A fitted model's guesses for known or invented materials

ML-r2SCAN+rVV10 run on La(111) on a Li-terminated LiAlO2(101) substrate (remark: this method failed a lab check) finished: ideal work of separation = 1.09 J/m^2
an ML model of the study of adsorption in HSE06 (starting from r2SCAN's structures) run on CsBe4(BO3)3(101) surface in Pnma, No. 62 finished: HSE06 adsorption energy of NH3 = -1.09 eV
ML-r2SCAN meta-GGA run on CuCrTe2 in P-3m1, (0001) surface finished: work function = 4.52 eV
ML-r2SCAN meta-GGA run on LaPdSi in P-62m, No. 189, neutral La-site vacancy, La-rich finished: defect formation energy = 3.58 eV
ML-HSE06 hybrid DFT run on Ba2Sn4O9F2 in C2/m, No. 12, F-site vacancy (remark: further charges may be stable) finished: trap level E_t − E_v (+1/0) = 3.72 eV
ML-r2SCAN+rVV10 with HSE06 band edges run on monolayer PbI2 on VS2 (remark: this method failed a lab check) finished: n-type barrier height = 1.37 eV
ML-r2SCAN+rVV10 run on Al(001) on a NiSi(210) substrate (remark: this method failed a lab check) finished: ideal work of separation = 2.49 J/m^2
ML-r2SCAN+rVV10 run on ordered Mg0.5Cd0.5Te in Pmc2_1, No. 26, pair of Cd_Mg and Mg_Cd antisite defects, charge: 0 finished: formation energy of a close antisite pair = 0.01 eV
ML-HSE06+D3 run on Ca5SeS6 in P-3m1, No. 164 finished: ΔE_f = -1.99 eV per atom
ML-r2SCAN meta-GGA run on Fe in P6/mmm, No. 191, isolated Mo solute atom finished: solution energy E_sol (elemental solute reference) = 0.42 eV
ML-r2SCAN+rVV10 with HSE06 band edges run on orthorhombic MoO3(100)/hexagonal Li3P(10-11) junction finished: valence band offset (MoO3 relative to Li3P) = -2.66 eV
ML-r2SCAN+rVV10 with HSE06 band edges run on R-3m PtCoO2(0001) on P4/mmm Ca3BN3(110) (remark: this method failed a lab check) finished: n-type barrier height = 0.46 eV
ML-r2SCAN meta-GGA run on Ca2Pt4AgSn3 in P21/m finished: free-carrier plasma frequency = 4.05 eV
ML-r2SCAN meta-GGA run on Ba2ScTaO6(111) surface in Fm-3m, No. 225, from the bulk band edges finished: E_vac − E_VBM = 3.40 eV
an ML model of a dielectric-dependent hybrid with spin–orbit coupling run on SrSnO3/BaxPb1−xHfO3 (x = 0.5) heterojunction on KTaO3(001) (remark: this method failed a lab check) finished: valence band offset (SrSnO3 relative to Ba0.5Pb0.5HfO3) = -1.21 eV
ML-r2SCAN with HSE06's shift run on Ga-Ba-O glass (cation ratio Ga:Ba = 92:8) (remark: a learned potential made the glass; this method failed a lab check) finished: predicted band gap energy by the Tauc method = 3.46 eV